Crystal	Symmetry	System	Method	Remark	Result
CrBe on a-HfO2	-	-	ML-r2SCAN	a learned potential made the glass	unrelaxed interfacial separation energy per unit area 3.10 J m⁻²
Ga2O2NCl5	P-1	-	ML-r2SCAN+rVV10	-	hole effective mass 12.3 mₑ
AlCrSi2	Cmcm	-	ML-r2SCAN, quasi-harmonic to first order	-	αV/3 at room temperature (r2SCAN) 10.1 10⁻⁶/K
La5B6	Cmmm	(010) slab	an ML model of the study of adsorption in HSE06+D4 (starting from r2SCAN's structures)	-	adsorption energy ΔE_S calculated with HSE06+D4 -3.53 eV